Throughout this document, values are a machine-learned model's estimates of what the named functional would produce, not calculations or measurements. Some random noise has been added.

For the binding energy (positive if they attract) (between neutral defects) for Sc incorporated on the Ti sublattice adjacent to the Na interstitial (Sc_Ti–Na_i) in rutile (TiO2), the ML-estimated hybrid DFT (HSE06) value is 3.14 eV.
Method: ML-estimated hybrid DFT (HSE06); property: pairing energy for neutral pair from neutral constituents (energy released on pairing); structure: a defect pair of an interstitial Ni atom and a Ge-for-Si substitution in sinoite (Si2N2O); value: 0.93 eV.
Going by ML-estimated hybrid DFT (HSE06), the pair binding energy (neutral pair from neutral constituents, positive if bound) for a pair made of Bi incorporated on the O sublattice and N incorporated on the O sublattice (Bi_O–N_O) in corundum (Al₂O₃) should be 1.9 eV.
Checked the ML-estimated hybrid DFT (HSE06) binding energy (positive = bound) for neutral pair from neutral constituents for C on As's site next to La on Al's site in zinc-blende AlAs (F-43m) and got 0.86 eV.
The ML-estimated hybrid DFT (HSE06) functional places the binding energy of the complex for neutral pair from neutral constituents (positive means attraction) for Br on O's site next to Li on Hf's site in HfO2 (Pca21) at 6.92 eV.
We consider Te at the O position neighboring an Al interstitial defect (Te(O)–Al(i)) in wurtzite OZn, for which the ML-estimated hybrid DFT (HSE06) pair binding energy for neutral pair from neutral constituents (> 0 is attractive) is -0.3 eV.
If you need the association energy (energy released on pairing, with all species neutral) for gold at a site normally held by W and one scandium atom in place of a host W atom in adjacent positions in the monolayer WS2 lattice, ML-estimated hybrid DFT (HSE06) gives 1.4 eV.
